formula & symmetry & case & method & remark & result \\
\hline
Li$_2$CaUSe$_4$ & Cm & - & ML-r²SCAN+rVV10 & - & predicted smallest same-k valence-to-conduction gap with SOC 0.59 eV \\
MgTi4S8 & F-43m & - & ML-r2SCAN meta-GGA & - & imaginary part of the interband dielectric function at 2 eV 6.16 \\
KNaCrO4 & P3m1 & - & ML-r²SCAN shifted to the HSE06 gap & - & Δn(589 nm) 0.0158 \\
Zr$_4$PdSn & P4/mcc & - & ML-r2SCAN meta-GGA & - & ⟨ε$_2$^inter⟩ (800–2500 nm) 42.9 \\
Ga$_2$AlScO$_6$ & C2/c & - & ML-r2SCAN meta-GGA & - & ZPE 77 meV/atom \\
BaBi$_2$O$_4$ & C2/m & - & ML-r²SCAN+rVV10 and r²SCAN & - & binding energy of the electron polaron 114 meV \\
CaCdSe2 & Pnma & Se on Cd's site & ML-r²SCAN+rVV10 with HSE06 band edges & further charges may be stable & (0/1−) charge transition level below the CBM 0.87 eV \\
NbRe2 & R-3m & - & ML-r2SCAN meta-GGA & - & total density of states (TDOS) at E$_F$ 1.09 per eV per atom \\
CaAlGe4 & Cmmm & - & ML-r²SCAN+rVV10 & - & D(E$_F$) 0.237 per eV per atom \\
Ca$_2$Cu$_3$Pd & Cm & - & ML-r2SCAN meta-GGA & - & imaginary part of the interband dielectric function at 1.5 eV 17.2 \\
Zr$_{16}$Au$_{17}$In$_{15}$ & I$\bar{4}$3m & - & ML-r2SCAN meta-GGA & - & imaginary part of the relative permittivity at 633 nm 25.1 \\
K$_3$Rb$_9$H$_{20}$Pt$_4$ & P1 & Sr substitutional on Rb & ML-r²SCAN with HSE06 band edges & further charges may be stable & (1+/0) charge transition level below the CBM 0.26 eV \\